Surrogate-model predictions

[ML-r2SCAN+rVV10] Fe(110)/YB6(111) interface (remark: this method has passed no lab check, and failed one on pairs that react): work of separation = 3.2 J m⁻²